README: all listed values are machine-learned estimates of what the stated method would give and should not be cited as calculations or measurements. Some random noise has been added.

The interfacial work of separation for Pd (001) on Pd-ended PdCoO2 (0001) with Zr at 0.45 monolayer coverage between them (remark: this method has passed no lab check, and failed one on pairs that react), according to surrogate r²SCAN+rVV10, is 4.16 J/m2.
Checked the surrogate r²SCAN+rVV10 relaxed work of separation (cost per unit area of detaching the film, with the impurity on the more favourable face) for Ag (111) deposited over 10.9 F atoms per square nanometre on MoSi2 (001) (remark: this method has passed no lab check, and failed one on pairs that react) and got 0.72 J/m2.
For the work of separation (relaxed, with the impurity staying on whichever surface gives the lower energy) of the NiAl (110)/HfSi2 (101) stack with 5.3 Al atoms per square nanometre between the layers (remark: this method has passed no lab check, and failed one on pairs that react), surrogate r²SCAN+rVV10 yields 2.7 J/m2.
The work of separation after relaxation obtained with surrogate r²SCAN+rVV10 for the Os (0001)-on-rutile-structured TiO2 (100) interface carrying 1.3e15 H atoms per square centimetre (remark: this method failed a lab check: a work of adhesion's change between two substrates) is 0.5 J/m2.
System: BaO-ended BaTiO3 (001) coated with Nb (110), with F at a coverage of 1.08 ML at the boundary (remark: this method failed a lab check: a work of adhesion's change between two substrates); functional: surrogate r²SCAN+rVV10; work of adhesion (energy per area to part the interface into relaxed surfaces, leaving the impurity where the energy is lower): 1.26 J/m2.
System: an overlayer of Cu (111) on HfSiO4 (100) with B impurities at 1.3e15 cm⁻² at the buried interface (remark: not checked against measurements); functional: surrogate r2SCAN; relaxed adhesion energy (work per area to split the interface, minimized over which surface keeps the impurity): 0.8 J/m2.
